Predictions of a model fitted to DFT for known or invented materials:

When R-3m PtTe(0001) on I-42d CuInSe2(110) is calculated with ML-r2SCAN+rVV10 (remark: this method failed a lab check), the interfacial work of separation is 0.36 J m-2.
We ran ML-HSE06 on a learned potential's paths on S diffusion via vacancies in orthorhombic OsTeS in #61 (ion charge: -2, path: the easiest) and found that its E$_{m}$ is 2.75 eV.
When rock-salt KH(100) on a trigonal Mg$_{3}$Nb$_{6}$O$_{11}$(11$\bar{2}$0) substrate is calculated with ML-r2SCAN+rVV10 (remark: this method failed a lab check), the interfacial work of separation is 1.19 J m-2.
We ran ML-r2SCAN+U and HSE06 on monoclinic Rb$_{3}$FeO$_{3}$ in #12 and found that its total (electronic + ionic) dielectric constant is 9.1.